Surrogate-model predictions

Calculations on a cubic Ta3Al2C(100)/rhombohedral BaSiF6(10-10) stack with surrogate r2SCAN+rVV10 (remark: this method failed a lab check: work of separation) yield a work of separation of 0.8 J/m².
With surrogate r2SCAN+rVV10, we obtain for a bcc Mo(100)/orthorhombic ZrSi(111) stack a work of separation of 4.05 J/m².